All values below are estimates from a machine-learned model of what the named method would give, not calculations or measurements. Some random noise has been added.

In this work, the complex binding energy for neutral defects (isolated defects minus complex) for oxygen-site bismuth complexed with silicon-site germanium (BiO–GeSi) in alpha-quartz silicon dioxide at the surrogate hybrid DFT (HSE06) level is 0.0 eV.
The entry for a Co atom occupying a Ga lattice site neighboring interstitial Al (Co_Ga–Alᵢ) in zinc blende GaP (F4̄3m) records the surrogate hybrid DFT (HSE06) binding energy (positive if they attract) (between neutral defects) as 1.48 eV.
Within the surrogate hybrid DFT (HSE06) approximation, the binding energy (positive if they attract) (between neutral defects) for a Sn atom occupying a Ti lattice site next to an O monovacancy (Sn_{Ti}–V_{O}) in anatase (TiO₂) takes the value -0.1 eV.
The entry for a defect pair of a gallium vacancy and a lithium interstitial in zincblende GaP records the surrogate hybrid DFT (HSE06) binding energy of the complex (isolated defects minus complex) for neutral defects as 3.6 eV.
We report the surrogate hybrid DFT (HSE06) binding energy (positive if they attract) (between neutral defects) for the (Zr_Ti + H_i) complex in anatase titanium dioxide (#141) as about 1.1 eV.
With surrogate hybrid DFT (HSE06), the binding energy (neutral pair relative to its separate neutral parts, positive if bound) for an extra Fe atom on the monolayer with F occupying one S site as its nearest neighbour in 1L MoS2 is 1.8 eV.
The surrogate hybrid DFT (HSE06) value of the E_b (neutral pair from neutral constituents, positive = bound) for a substitutional Ca impurity at the Hf site next to a Zr interstitial in ordered Hf0.5Zr0.5O2 (Pc, alloy in an ordered configuration) is 6.37 eV.
Q: What is the surrogate hybrid DFT (HSE06) binding energy (positive if they attract) (between neutral defects) for the Mg$_{\mathrm{Si}}$-Pd$_{\mathrm{i}}$ complex in zinc-blende silicon carbide? A: 2.9 eV.
The binding energy Eb (isolated defects minus complex) for neutral pair from neutral constituents for a nearest-neighbor Ta_Zn–Sc_i pair in zinc blende ZnTe, according to surrogate hybrid DFT (HSE06), is 0.7 eV.
The surrogate hybrid DFT (HSE06) number for the complex binding energy (isolated defects minus complex) for neutral defects of the Cl_i-Ni_i associate in cubic CaF2 is 6.5 eV.
Density functional theory with surrogate hybrid DFT (HSE06) puts the association energy (neutral pair from neutral constituents, energy cost of separating the pair) for Ca on W's site next to N on Se's site in 2H-WSe2 (P63/mmc) at 0.34 eV.
The surrogate hybrid DFT (HSE06) binding energy E<sub>b</sub> (positive = bound) for neutral pair from neutral constituents for a vacancy of Ti next to interstitial Sc in anatase TiO2 (I41/amd) is 8.7 eV.
Result for the complex formed by substitutional vanadium on the gallium site and hydrogen in an interstitial position in zinc blende gallium(III) phosphide (F-43m, no. 216), surrogate hybrid DFT (HSE06) level, binding energy (positive if they attract) (between neutral defects): about 1.45 eV.
The E_bind (neutral defects, energy released on pairing) for a Te–Al defect pair (Te_Sb–Alᵢ) in zinc blende GaSb (F4̄3m, #216), according to surrogate hybrid DFT (HSE06), is about 0.1 eV.
Going by surrogate hybrid DFT (HSE06), the binding energy (positive if they attract) (between neutral defects) for substitutional Sn on the Al site next to interstitial Ru (Sn_Al–Ru_i) in alpha-alumina should be about -0.2 eV.
